Surrogate-model predictions

ML-estimated HSE06 run on monoclinic HfO2 (P21/c), Nb on Hf's site next to interstitial Cu finished: binding energy (positive if they attract) (Nb_Hf(+1) + Cu_i(+1) → Nb_Hf–Cu_i(+2)) = 0 eV